Estimates for ideal, clean interfaces

formula & theory & remark & work of separation [J/m²] \\
\hline
L12 NbIr3 (100) on top of PbFCl-type BaHCl (101) & ML-r2SCAN+rVV10 & this method failed a lab check: work of separation & 1.49 \\
tetragonal TiAlN2 (001) [rock salt (100)] on top of cubic Ar (110) & ML-r2SCAN+rVV10 & this method failed a lab check: work of separation & 0.24 \\
orthorhombic Ti9Se2 (010) on top of rhombohedral Ga3PO7 (11-20) & ML-r2SCAN+rVV10 & this method failed a lab check: work of separation & 2.72 \\
trigonal Ag2F (01-11) on top of β-Mg2Si (110) & ML-r2SCAN+rVV10 & this method failed a lab check: work of separation & 2.43 \\
Na (110)/HfN (001) interface & ML-r2SCAN+rVV10 & this method has passed no lab check, and failed one on pairs that react & 0.81 \\
orthorhombic BaSiN2 (010) on top of rhombohedral SrCeN2 (10-14) & ML-r2SCAN+rVV10 & - & 0.65 \\
P4/nmm CuMnAs(001) on P-3m1 Ti2O(10-10) & ML-r2SCAN+rVV10 & - & 3.82 \\
tetragonal Ba2HfS4 (001) on top of tetragonal SnO2 (100) & ML-r2SCAN+rVV10 & - & 0.83 \\
C2/m CoGe(001) on Pbam Y4C5(100) & ML-r2SCAN+rVV10 & - & 2.63 \\
NaCl-type ThSe (100) on top of CsCl-type NdCd (100) & ML-r2SCAN+rVV10 & - & 1.43 \\
β-MoTe2 (001) on top of tetragonal CuAl2 (110) & ML-r2SCAN+rVV10 & - & 0.69 \\
cubic LaMg2 (100) on top of cubic Li2Se (110) & ML-r2SCAN+rVV10 & this method failed a lab check: work of separation & 0.74 \\